Estimates, from a fitted model

# ML-estimated melting point [kelvins]; ML-estimated room-temperature thermal conductivity [W m⁻¹ K⁻¹]; ML-estimated bulk modulus [GPa]; ML-estimated atomic volume Ω [Å³]
ScCl12 279 1.3 7.6 29
HgTaTe3 1069 0.62 36.0 29
BS8Ta4 1804 3.2 99 17.8
Ti4Mo3 1928 21 165 16.2
PrClF8 411 0.9 18.0 15.3
Na2CdCl4 782 1.2 24.2 25
Rb3SmCl6 1065 0.8 15.6 36
Cl6Li3Pr 812 1.0 30.2 21